Machine-learning estimates, not calculations

ML-estimated HSE06 gives a nearest-neighbor pair of a Li atom at an interstitial site and an extra, interstitial Cu atom in monoclinic HfO2 (remark: shallow levels aren't counted) a charge transition level (+3/+2) below the conduction band minimum of 3.58 eV.

estimated HSE06 gives substitutional Ba on the Zr sublattice paired with Mn replacing a Zr atom in monoclinic ZrO2 (space group P21/c) (remark: shallow levels aren't counted) a -1/-2 transition level relative to the CBM (downward) of 3.31 eV.

ML-HSE06 gives a complex of an Ag atom occupying an Al site and Be on the Al site in α-Al2O3 (space group R-3c) (remark: shallow levels aren't counted) a distance of the -1/-2 level below the conduction band of 6.18 eV.